{"formula": "LaHfSbO5", "sg": "P2/m", "xc": "ML-r2SCAN+rVV10", "VB1–VB2 splitting [eV]": 0.290}
{"formula": "monoclinic O₁₂TiV₄", "sg": "C2/c", "xc": "ML-r2SCAN meta-GGA", "VB1–VB2 splitting [eV]": 0.007}
{"formula": "triclinic GaKTe₃", "sg": "P1", "xc": "ML-r2SCAN+rVV10", "VB1–VB2 splitting [eV]": 0.194}
{"formula": "BiAsS4", "sg": "C2/c", "xc": "ML-r2SCAN meta-GGA", "VB1–VB2 splitting [eV]": 0.013}
{"formula": "C12H11FO4Se", "sg": "P-1", "xc": "ML-r2SCAN+rVV10", "VB1–VB2 splitting [eV]": 0.094}
{"formula": "Rb6U2W4O21", "sg": "P-1", "xc": "ML-r2SCAN meta-GGA", "VB1–VB2 splitting [eV]": 0.009}
{"formula": "monoclinic Ba₆F₃P₂Rh", "sg": "C2/m", "xc": "ML-r2SCAN+rVV10", "VB1–VB2 splitting [eV]": 0.026}
{"formula": "trigonal Cl₆MgRbRh", "sg": "P312", "xc": "ML-r2SCAN+rVV10", "VB1–VB2 splitting [eV]": 0.007}